ML-r2SCAN meta-GGA predicts that crystalline W3ScN4 in contact with HfO2 (remark: a learned potential made the glass; this method failed a lab check) has an EWF of 4.09 eV.

ML-r2SCAN meta-GGA predicts that Bi3Tc in contact with HfO2 (remark: a learned potential made the glass; this method failed a lab check) has an EWF of 4.33 eV.